1. Cs₂ThBiRuF₁₃ in P1̄, #2, O_F defect: an ML model of the study of a defect (r²SCAN+rVV10, against HSE06's band edges) (remark: further charges may be stable) defect formation enthalpy at mid-gap EF under the growth conditions most favourable to the defect 1.39 eV